Read every value below as a machine-learned estimate of what the stated method would give, not as a calculation or measurement. Some random noise has been added.

Our ML-r2SCAN+rVV10 estimate of the relaxed work of separation (impurity left on the energetically preferred surface) for the Mo(110)/Mo2C(101) interface after the addition of 5.9 atoms/nm² of hydrogen (remark: this method has passed no lab check, and failed one on pairs that react) is 3.8 J m⁻².
For reference, the ML-r2SCAN+rVV10 relaxed interfacial work of separation for the Au(001)/PtCoO2(01-12) interface with 13.9 atoms/nm² of phosphorus (remark: this method has passed no lab check, and failed one on pairs that react) is about 1.7 J m⁻².
According to ML-DFT-r2SCAN, the work of separation after relaxation for LiTaO3(10-10) coated with Tl(0001), with nitrogen at 0.67 monolayer coverage at the boundary (remark: not checked against measurements) equals 0.36 J m⁻².
The ML-r2SCAN+rVV10 data give the work of separation (relaxed, with the impurity staying on whichever surface gives the lower energy) for the Ga(010)/CaTiO3(001) interface with 7.3e14 atoms/cm² of boron (remark: this method failed a lab check: a work of adhesion's change between two substrates) as 0.97 J m⁻².
The ML-r2SCAN+rVV10 result for the interfacial work of separation (both surfaces relaxed, impurity retained by the one that binds it more strongly) of the Mg(0001)/TiN(001) interface with 11.2 chlorine atoms per square nanometre (remark: this method has passed no lab check, and failed one on pairs that react) is 0.8 J m⁻².
If ML-r2SCAN+rVV10 is used for a film of Rh(111) on TiSi(110) with fluorine at 8.1 atoms per nm² at the interface (remark: this method has passed no lab check, and failed one on pairs that react), the resulting impurity-modified work of separation is 2.80 J m⁻².
For Al(111) on C49-type TiSi2(010) with 1/4 ML of hydrogen trapped beneath the film (remark: this method has passed no lab check, and failed one on pairs that react), the relaxed work of separation expected from ML-r2SCAN+rVV10 is 2.2 J m⁻².
This section concerns Pb(001) on Sn-ended Zr2SnC(0001) with 1.18 ML of magnesium trapped beneath the film (remark: not checked against measurements), whose work of separation (relaxed separated slabs minus the joined interface, per unit area, with the impurity on its preferred side) in ML-DFT-r2SCAN is 0.87 J m⁻².
For reference, the ML-DFT-r2SCAN relaxed separation energy per unit area for the Ta(110)/tetragonal zirconia-type ZrO2(101) boundary decorated with 1.3e15 nitrogen atoms per square centimetre (remark: not checked against measurements) is 0.57 J m⁻².
Within ML-r2SCAN+rVV10, the relaxed separation work for Au(111) on Re-ended ReB2(0001) with aluminum at a dose of 9.8e14 cm^-2 between them (remark: this method has passed no lab check, and failed one on pairs that react) comes to 3.1 J m⁻².
Entry for the Nb(110)/SnO2(100) boundary decorated with boron impurities at 8.8e14 cm⁻² (remark: this method failed a lab check: a work of adhesion's change between two substrates): ML-r2SCAN+rVV10 relaxed separation work = 2.70 J m⁻².
Turning to Rh(111) on PtSi(011) with 0.88 ML of boron trapped beneath the film (remark: not checked against measurements), the ML-DFT-r2SCAN work of separation (relaxed, with the impurity staying on whichever surface gives the lower energy) amounts to 2.00 J m⁻².
We report the ML-DFT-r2SCAN interfacial work of separation (both surfaces relaxed, impurity retained by the one that binds it more strongly) for the Au(111)/LiTaO3(10-10) stack with sulfur at a coverage of 0.80 ML between the layers (remark: not checked against measurements) as 0.0 J m⁻².
Modelling Pt(111) on CaF2(111) with 1.0e15 atoms/cm² of hydrogen where the two meet (remark: not checked against measurements) with ML-DFT-r2SCAN, one finds that the impurity-modified work of separation is about 0.08 J m⁻².
For reference, the ML-DFT-r2SCAN work of separation (relaxed, with the impurity staying on whichever surface gives the lower energy) for the Au(001)/VC(001) boundary decorated with an amount of chromium equivalent to 0.91 ML (remark: not checked against measurements) is 3.0 J m⁻².
